# Predictions of a model fitted to DFT for possibly hypothetical materials (not calculations)

P2SO6 (P21212)
functional: ML-r2SCAN and r2SCAN+rVV10
refractive index: 1.604

Zr2Rh2InBi (I-42d)
functional: ML-r²SCAN
refractive index: 4.39

MgCdSn2As4 (I-4)
functional: ML-r2SCAN and r2SCAN+rVV10
refractive index: 3.45

K3TaO4 (P63)
functional: ML-r2SCAN, of the electrons alone, at long wavelengths
refractive index: 1.579

Ca2SnTe3 (Immm)
functional: ML-HSE06
refractive index: 3.26

Ba2Ge2As2O11 (P1)
functional: ML-PBE0, of the electrons alone, at long wavelengths
refractive index: 1.73

CsRb2CaF5 (Immm)
functional: ML-HSE06
refractive index: 1.423

Ca3CuSi7O18 (Cm)
functional: ML-HSE06
refractive index: 1.606

BaO2 (I4/mmm)
functional: ML-PBE0, of the electrons alone, at long wavelengths
refractive index: 1.78

FeS2O6 (P-1)
functional: ML-HSE06
refractive index: 1.638

ZnTe2O5 (C2/c)
functional: ML-HSE06
refractive index: 2.03

BeMoO4 (P2/c)
functional: ML-r²SCAN
refractive index: 2.25

ordered NaLuSi0.75Sn0.25O4 (P-1)
functional: ML-HSE06
refractive index: 1.72

ordered Y2Al0.5Ga0.5CrO6 (P-1)
functional: ML-HSE06
refractive index: 2.05

TbCrO3 (Pnc2)
functional: ML-HSE06
refractive index: 2.14

FeGa(AsO4)2 (I-4)
functional: ML-HSE06
refractive index: 1.67

Sr2MnFe5Ni2O13 (P21)
functional: ML-HSE06
refractive index: 2.17

Ca3MoO6 (R3)
functional: ML-HSE06
refractive index: 1.97

In2MnTiO6 (P21/c)
functional: ML-HSE06
refractive index: 2.21

Nd2Ge2O7 (C2/m)
functional: ML-r2SCAN and HSE06
refractive index: 1.79

Si2H6Se (P43212)
functional: ML-HSE06
refractive index: 1.78

CrRhF6 (I4/mmm)
functional: ML-HSE06
refractive index: 1.667

Cd5ZnO6 (C2/m)
functional: ML-r²SCAN
refractive index: 2.41

Li4Ga3Ge3O12I (P-43n)
functional: ML-r²SCAN
refractive index: 1.68

Y3BS6 (Cmc21)
functional: ML-r2SCAN, of the electrons alone, at long wavelengths
refractive index: 2.46

SrLi2Se2S2 (P21)
functional: ML-r²SCAN
refractive index: 2.35

SrMgAl2O5 (P21/c)
functional: ML-r2SCAN, of the electrons alone, at long wavelengths
refractive index: 1.69

Si3SnTe7 (R3m)
functional: ML-r2SCAN and r2SCAN+rVV10
refractive index: 3.56

Sr2MnMoO6 (I4/m)
functional: ML-r2SCAN+U and HSE06
refractive index: 2.39

Ni2ScYS5 (Cmc21)
functional: ML-r2SCAN and r2SCAN+rVV10
refractive index: 3.15

BeAs2 (I41md)
functional: ML-r²SCAN
refractive index: 3.36

Ge4SnSe6 (Cc)
functional: ML-HSE06
refractive index: 3.09